an orthorhombic Ca3Mn(041) slab in Cmcm, #63 was studied in ML-DFT-r2SCAN, where its work function Φ equals 2.81 eV.
Within ML-DFT-r2SCAN, the (0001) surface of Co3Ni16Pt4W in R3 is found to have a work function Φ of 5.04 eV.
Within ML-DFT-r2SCAN, a monoclinic Ba5Sb5As2(010) slab in C2/m, #12 is found to have a work function Φ of 3.14 eV.
an orthorhombic CrGaIr3Pt18(001) slab in Fmmm, #69 was studied in ML-DFT-r2SCAN, where its work function Φ equals 5.31 eV.
a tetragonal Y14Zn3Ga2Te6Se3(001) slab in P4mm, #99 was studied in ML-DFT-r2SCAN, where its work function Φ equals 3.43 eV.
an orthorhombic Ti3Tl(010) slab in Cmmm, #65 was studied in ML-DFT-r2SCAN, where its work function Φ equals 4.26 eV.
an orthorhombic Nb7Si2B2C4(001) slab in Immm, #71 was studied in ML-DFT-r2SCAN, where its work function Φ equals 4.49 eV.
Within ML-DFT-r2SCAN, the (201) surface of Pd2PtIn in P4/mbm is found to have a work function Φ of 4.76 eV.
an orthorhombic AgPbRu2O7(001) slab in Imma, #74 was studied in ML-DFT-r2SCAN, where its work function Φ equals 5.55 eV.
Within ML-DFT-r2SCAN, a monoclinic Ge3Ru(001) slab in C2/m, #12 is found to have a work function Φ of 4.68 eV.
an orthorhombic Nb3VCo4O16(010) slab in Cmmm, #65 was studied in ML-DFT-r2SCAN, where its work function Φ equals 6.61 eV.
a hexagonal LaWSi(0001) slab in P-6m2, #187 was studied in ML-DFT-r2SCAN, where its work function Φ equals 2.16 eV.
a cubic CaLaPdZn(331) slab in F-43m, #216 was studied in ML-DFT-r2SCAN, where its work function Φ equals 2.81 eV.
an orthorhombic DyCo2BC(112) slab in Cmcm, #63 was studied in ML-DFT-r2SCAN, where its work function Φ equals 3.84 eV.
Within ML-DFT-r2SCAN, a hexagonal TiCuSb(10-14) slab in P63/mmc, #194 is found to have a work function Φ of 4.32 eV.
Within ML-DFT-r2SCAN, the (111) surface of Ca4ZnO in P4/nmm is found to have a work function Φ of 2.91 eV.
The (210) surface of Mo3Fe2N in P4132 was studied in ML-DFT-r2SCAN, where its work function Φ equals 4.10 eV.
Within ML-DFT-r2SCAN, the (111) surface of Sc2OsZn in Fm-3m is found to have a work function Φ of 3.43 eV.
a monoclinic Hf5Zr2C2(20-3) slab in C2/m, #12 was studied in ML-DFT-PBEsol, where its work function Φ equals 3.80 eV.
Within ML-DFT-r2SCAN, the (105) surface of Sr2Rh3P3 in Immm is found to have a work function Φ of 3.53 eV.
The (100) surface of Au2AgPb in Fm-3m was studied in ML-DFT-r2SCAN, where its work function Φ equals 4.38 eV.
Within ML-r²SCAN+rVV10, a hexagonal YZn2(11-22) slab in P6/mmm, #191 is found to have a work function Φ of 3.54 eV.
Within ML-DFT-r2SCAN, an orthorhombic Ta2Ru(101) slab in Immm, #71 is found to have a work function Φ of 4.10 eV.
Within ML-DFT-r2SCAN, the (001) surface of V5Fe10Ge4Si in I4/m is found to have a work function Φ of 4.22 eV.
The (0001) surface of Ti2MnC3 in P-3m1 was studied in ML-DFT-r2SCAN, where its work function Φ equals 3.89 eV.
a hexagonal ZrMg2(21-30) slab in P63/mmc, #194 was studied in ML-DFT-r2SCAN, where its work function Φ equals 3.68 eV.
a tetragonal Zr2Ni2B6MoRh9(001) slab in I-4m2, #119 was studied in ML-DFT-r2SCAN, where its work function Φ equals 4.50 eV.
Within ML-DFT-r2SCAN, a tetragonal Sc2FeCo5B2(110) slab in P4/mbm, #127 is found to have a work function Φ of 3.86 eV.
a monoclinic Ir3InSn5(021) slab in C2/m, #12 was studied in ML-DFT-r2SCAN, where its work function Φ equals 4.30 eV.
a trigonal CoPdSb2(0001) slab in P-3m1, #164 was studied in ML-DFT-r2SCAN, where its work function Φ equals 4.40 eV.
Within ML-DFT-r2SCAN, the (221) surface of Pd2MnGe in Fm-3m is found to have a work function Φ of 4.36 eV.
Within ML-DFT-r2SCAN, the (130) surface of Ti4TaN5 in I4/m is found to have a work function Φ of 2.76 eV.